Machine-learning estimates, not calculations

crystal, method, remark, result
Fm-3m Ca(111) on R-3m RbNdSe2(10-14), ML-r²SCAN+rVV10, this method failed a lab check: work of separation, work of separation (WoS) 0.8 J/m²
film of Fm3̄m Al(111) on Fm3̄m CeO₂(111), ML-r²SCAN+rVV10, this method failed a lab check: work of separation, work of separation (WoS) 1.7 J/m²
film of I4/mmm TiGa₃(001) on I4/mmm Dy₂O₂Te(103), ML-r²SCAN+rVV10, this method failed a lab check: work of separation, work of separation (WoS) 1.3 J/m²
Li(110) on PtCoO2(11−20) (delafossite structure), ML-r²SCAN+rVV10, "this method has passed no lab check, and failed one on pairs that react", interfacial cleavage energy 2.8 J/m²
film of P4/mmm FePt(101) on Pm3̄n V₃Si(100), ML-r²SCAN+rVV10, -, work of separation (WoS) 4.5 J/m²
Fm-3m Ni(100) on Fm-3m La(100), ML-r²SCAN+rVV10, -, work of separation (WoS) 3.7 J/m²
film of P6₂22 NbGe₂(101̄0) on P6̄m2 TaN(101̄0), ML-r²SCAN+rVV10, -, work of separation (WoS) 2 J/m²
film of Pnma Ir₃Si₄(100) on Pbcm PbO(100), ML-r²SCAN+rVV10, this method failed a lab check: work of separation, work of separation (WoS) 0.6 J/m²